Output of a DFT surrogate for materials that may not exist

ML-r²SCAN+rVV10 predicts that C10H8I3InO2 (P-1) has a me* of 4.4 m₀. ML-r²SCAN+rVV10 predicts that PoSe4Sr5(2 1 1) (I4/m) (from the bulk band edges) has an ionization potential (IP) of 4.47 eV. ML-DFT (r2SCAN) predicts that Al8Be4O18PbSr (C2) has a hole eff. mass of 5.6 m₀. ML-r²SCAN+rVV10 predicts that Ca2O3Sr (Immm) has a shear modulus of 72 GPa.